These calculated values have been blurred a little, so none is exact

formula  case  theory  (0/−) thermodynamic transition level above the valence band edge [eV]
m-HfO2  hafnium-site silicon complexed with hafnium-site zirconium (Si_Hf–Zr_Hf)  approximate HSE  4.46